Learned estimates of DFT results for materials that may not exist.

| Crystal | Space group | Case | Method | Diffusion barrier [eV] |
|---|---|---|---|---|
| barium zirconium manganese oxide (Ba4Zr3MnO12) | I4mm, no. 107 | vacancy-mediated O self-diffusion, ion charge: -2, path: the easiest | ML-HSE06 on a learned potential's paths | 0.82 |
| yttrium manganese telluride (Y2Mn2Te7) | Fd-3m, no. 227 | vacancy-mediated Te self-diffusion, ion charge: -2, path: the easiest | ML-r²SCAN+U on a learned potential's paths | 0.59 |
| CdIn2S4 | P-42m | In migration by the vacancy mechanism, charge: 2, path: the easiest | ML-r²SCAN+rVV10 on a learned potential's paths | 1.21 |
| Ba3MgSi2O8 | P-3 | O migration by the vacancy mechanism, charge: -2, path: the easiest | ML-r²SCAN on a learned potential's paths | 0.49 |